Li3Hf3Ti2As2N2 in P31m; ML-r²SCAN; ε_1 at 633 nm 3.6
SrYAu2Si2 in P-3m1; ML-r²SCAN; ε_1 at 633 nm -6.4
RuRh4Pd2 in R-3m; ML-r²SCAN; ε_1 at 633 nm -33.2
La2PdPb4Au2 in P4/mmm; ML-r²SCAN; ε_1 at 633 nm -6.9
BaMg6Zn6 in Immm; ML-r²SCAN; ε_1 at 633 nm -25.2
BaAg4 in Fmmm; ML-r²SCAN; ε_1 at 633 nm -10.0
Sr2Zn4In3Ga in P-4m2; ML-r²SCAN; ε_1 at 633 nm -4.6
Ba7Te3O2 in I4/mmm; ML-r²SCAN+rVV10; ε_1 at 633 nm 2.1
Y2Cu2Al in P4/mbm; ML-r²SCAN; ε_1 at 633 nm -3.4
Y5Cr2Au3Al15 in I4mm; ML-r²SCAN; ε_1 at 633 nm 1.3
SrMoSi2 in Cmcm; ML-r²SCAN; ε_1 at 633 nm 4.4
Y3CuGe4Pd11 in P31m; ML-r²SCAN; ε_1 at 633 nm -3.9
LaYAl2 in Fm-3m; ML-r²SCAN; ε_1 at 633 nm -3.4
AlInGa4 in Immm; ML-r²SCAN; ε_1 at 633 nm -35.9
ZrNi2Pt in P4/mmm; ML-r²SCAN; ε_1 at 633 nm 12.1
W3IrIn2 in C2/c; ML-r²SCAN; ε_1 at 633 nm 8.5
MgU2AlIn2Sb3 in Pmma; ML-r²SCAN; ε_1 at 633 nm 3.8
Nd2GaSiAs2 in P63/mmc; ML-r²SCAN; ε_1 at 633 nm 5.9
Y2SbS in P-3m1; ML-r²SCAN+rVV10; ε_1 at 633 nm 4.3
TaCoNiPt in Pmmm; ML-r²SCAN; ε_1 at 633 nm 13.1
SrAgZn2Mg in Imm2; ML-r²SCAN; ε_1 at 633 nm -16.3
Ba2Pd6ZnBi in C2/m; ML-r²SCAN; ε_1 at 633 nm 2.2
CaCu3Ge in Cmcm; ML-r²SCAN; ε_1 at 633 nm -11.9
Y3Ga2Sn2 in Immm; ML-r²SCAN; ε_1 at 633 nm 6.9